Rough figures, taken from calculations and perturbed at random

We ran approximate HSE06 on a nearest-neighbor pair of La on the Al site and Cl in place of one O atom in α-Al2O3 (remark: Cl_O–La_Al(-1) has rearranged away from the named sites; the host may rearrange around Cl_O–La_Al(-1); the host may rearrange around Cl_O(-1)) and found that its complex binding energy, Cl_O(-1) + La_Al(0) → Cl_O–La_Al(-1) is 1.04 eV.
We ran approximate HSE06 on the Si_Hf-O_i pair in polar orthorhombic HfO2 (remark: some electrons of Si_Hf–O_i(-4) may be the host's own) and found that its binding energy of the -4 complex is 0.73 eV.
When the first-neighbour pair formed by the B-on-Si substitution and a single Pt atom replacing Si in diamond cubic Si (Fd-3m) is calculated with approximate HSE06, the binding energy (Fermi level at the valence band's top) is 0.94 eV.